Pt6N4 [P21/c] / ML-r²SCAN+D4 / volume per atom 12 Å3/atom